Surrogate-model predictions

Compound & Symmetry & Case & Theory & Result \\
\hline
zinc-blende GaAs & F-43m & F hopping between interstitial positions, q=+1 & ML-HSE06 hybrid DFT & migration barrier 1.71 eV \\
wurtzite GaN & P63mc & Nb on Ga's site next to O on N's site & ML-HSE06 hybrid DFT & pair binding energy (isolated defects minus complex) for Nb_Ga^• + O_N^• ⇌ (Nb_Ga-O_N)^•• -0.46 eV \\
wurtzite AlN & - & Ta dopant on an Al site next to a Ga dopant on an Al site & ML-predicted HSE06 hybrid DFT & pair binding energy (isolated defects minus complex) for neutral defects 0.07 eV \\
rhombohedral LaAlO3 & R-3c & O self-interstitial next to a Ta dopant on an Al site & ML-HSE06 hybrid DFT & pair binding energy (isolated defects minus complex) for Ta_Al^• + O_i′′ ⇌ (Ta_Al-O_i)′ 1.05 eV \\